Approximate values from a learned model for real and hypothetical materials

crystal	space group	method	electron-phonon resistivity at 300 K [μΩ·cm]
intermetallic PtSc2	Fm-3m, #225	ML-r²SCAN	67
Ti3Re2N	P-3m1	ML-r²SCAN	13.3
Al3Si2Sn9Ru4	I-4, #82	ML-r²SCAN	117
Ba4PdAu3	Pmm2	ML-GGA-PBEsol	28.5
Ta4Re4C	P4/mmm	ML-r²SCAN	16.6
intermetallic BaScAg4	P-31m, #162	ML-r²SCAN	33.8
Ti2Zr2C3N	P42/mmc, #131	ML-GGA-PBEsol	17.9
Ag6ZnSn	Amm2	ML-r²SCAN	8.9